We used a machine-learned model to estimate what the named method would give for every value below; these are not calculations or measurements. Some random noise has been added.

Within the estimated HSE06 approximation, the binding energy for an extra Pt atom between lattice sites directly beside Bi on the Ge sublattice in SiGe, ordered as zinc blende (the real alloy is random) (remark: all defects neutral) takes the value about 0.2 eV.
Property: association energy (energy released on pairing, with all species neutral); system: the 1NN complex of Br at a site normally held by Si with interstitial Zr in SiGe; estimated HSE06 value: about 1.9 eV.
When an interstitial Nb atom bound to the C3V complex in Si (Fd-3m) is treated with estimated HSE06, the interstitial binding energy (relative to the existing neutral cluster and a distant neutral interstitial, positive if bound) is about 4.1 eV.
At the estimated HSE06 level, the incremental interstitial binding energy for an interstitial S atom trapped by a vacancy whose nearest neighbours include three P in germanium (remark: all defects neutral) is about 2.0 eV.
Based on estimated HSE06, the binding energy (separated minus paired, all defects neutral) for one S atom in an interstitial position and a single Cu interstitial side by side in SiGe (F-43m) is estimated at 0.9 eV.
This section concerns a defect pair in silicon with La on the Si sublattice next to one As atom in place of a host Si atom, whose neutral-state binding energy in estimated HSE06 is 1.9 eV.
Estimated HSE06 predicts the overall cluster binding energy (all species neutral, positive when more stable than the fully separated parts) for a vacancy decorated with two S and two Be on adjacent substitutional sites in silicon to be 8.9 eV.
